# Machine-learning estimates for real and hypothetical materials (not simulated directly)

β-K2SO4(010) with a tetragonal HfO2(001) overlayer | ML-r²SCAN+rVV10 with HSE06 band edges | valence offset (film less substrate) 0.39 eV
cubic CuI(100) with a cubic KBr(100) overlayer, fit 2 | ML-r²SCAN+rVV10 with HSE06 band edges | valence offset (film less substrate) -2.48 eV
rhombohedral SrCN2(01-12) with a cubic Na2Se(111) overlayer, fit 2 | ML-r²SCAN+rVV10 with HSE06 band edges | valence offset (film less substrate) 0.41 eV
cubic InSb(100) with a half-Heusler YPtSb(110) overlayer | ML-r²SCAN+rVV10 with HSE06 band edges | valence offset (film less substrate) 0.49 eV